Machine-learning estimates.

ML-r²SCAN run on NiZnO2 (P3m1), neutral Ni vacancy, Ni-rich finished: E_f = 3.24 eV
ML-r2SCAN+rVV10 run on P-3m1 SnS2(0001) on I4/mmm Cs2HgO2(001) (remark: this method failed a lab check) finished: ideal work of separation (W_sep) = 0.28 J/m^2
ML-r²SCAN run on Hf₇N₈ (#63) finished: bulk modulus K = 254 GPa
ML-r2SCAN, quasi-harmonic to first order run on TlLaTeO₆ (#182) finished: mean linear thermal expansion coefficient at 300 K from r2SCAN = 4.8 ×10⁻⁶ K⁻¹
ML-r2SCAN with HSE06 band edges run on VN on 6H-SiC(000-1) (remark: this method failed a lab check) finished: Schottky barrier to the conduction band = 1.93 eV
ML-r²SCAN run on Au₃Ca/amorphous HfSiO₄ (remark: a learned potential made the glass; this method failed a lab check) finished: effective workfunction Φ_eff = 3.89 eV
ML-r²SCAN run on VCuTe₂ (#11), (101)-oriented surface finished: workfunction = 4.86 eV
ML-r²SCAN run on GaCuSeS (#9) finished: total (electronic + ionic) dielectric constant = 10.8
ML-HSE run on BaCu2O2 (I4/mmm), (101) surface, from the bulk band edges finished: E_vac − E_VBM = 3.24 eV
ML-r2SCAN+rVV10 run on BaGeS₂ (#12) finished: predicted E_gap = 1.28 eV
ML-r2SCAN+rVV10 with HSE06 band edges run on Cs₂K₂SiSnSe₄S₂ (#9), silicon antisite on the sulfur site (remark: further charges may be stable) finished: (-1/0) level relative to the valence band maximum = 2.19 eV
ML-GGA-PBEsol run on ordered Ti₀.₅Hf₀.₅Rh (#123), (001)-oriented surface finished: surface energy = 2.24 J/m^2
ML-r²SCAN run on Zr4Sc4BeCo10B15 (P21/m), (100) surface finished: surface energy = 2.63 J/m^2
ML-r2SCAN with HSE06 band edges run on Mo₂YCsO₈ (#164), molybdenum antisite on the yttrium site (remark: further charges may be stable) finished: (0/+1) level relative to the valence band maximum = 3.20 eV
ML-r²SCAN run on AgLaAs₂ (#42) finished: predicted E_gap = 0.00 eV
ML-r²SCAN run on Hf9Ti2Sn5O32 (Fmm2) finished: predicted E_gap = 3.26 eV
ML-r²SCAN run on Rb2NaAsO4 (P21/m), (103) surface, from the bulk band edges finished: E_vac − E_VBM = 5.01 eV
ML-r²SCAN run on Au/InAlP₂(001) contact finished: specific interfacial energy = 0.41 J/m^2
ML-r2SCAN+rVV10 run on amorphous Mo36Hf34Nb20Y10 oxide (remark: a learned potential made the glass) finished: E = 76 GPa
ML-r²SCAN run on Al₂GeO₅ (#198) finished: total (electronic + ionic) dielectric constant = 7.8
ML-r²SCAN run on C₃H₇N₂O₄PS (#11) finished: predicted E_gap = 4.03 eV
ML-HSE run on Zr₂La₂O₇ (#227) finished: optical dielectric constant = 4.14
ML-r2SCAN+rVV10 run on a-Si:H (42 at.% H, density 1.927 g/cm³) (remark: a learned potential made the glass) finished: E = 61 GPa
ML-r2SCAN+rVV10 run on a-InAlZnOx (In:Al:Zn = 72:18:10) (remark: a learned potential made the glass) finished: E = 111 GPa
ML-r²SCAN run on SrBa₈B₆N₁₂ (#221) finished: predicted E_gap = 2.50 eV
ML-r²SCAN run on Ba2ZnO3 (C2/c), Zn and Ba on each other's sites, charge: 0 finished: formation energy of a close antisite pair = 3.32 eV
ML-r²SCAN run on ZnNiCoGe (#216), (110)-oriented surface finished: surface energy = 1.26 J/m^2
ML-HSE06+D3 run on LiAl2(PO4)2Br·4H2O (Pba2) finished: formation energy per atom = -1.93 eV per atom
ML-r2SCAN with hybrid band edges run on amorphous Al₀.₅B₀.₅O₀.₃₃N₀.₇₈/1L MoS₂ gate stack (remark: a learned potential made the glass; this method failed a lab check) finished: conduction band discontinuity ΔE_c (positive if higher in Al₀.₅B₀.₅O₀.₃₃N₀.₇₈) = 2.12 eV
ML-r²SCAN run on Zn3Mo on amorphous SiO2 (remark: a learned potential made the glass; this method failed a lab check) finished: effective workfunction Φ_eff = 3.98 eV
ML-r²SCAN run on Al₈O₃C (#10), (023)-oriented surface finished: workfunction = 4.08 eV
ML-HSE run on amorphous As22Si16Sb6Te52Se4 (remark: a learned potential made the glass) finished: predicted bandgap without tail states = 1.58 eV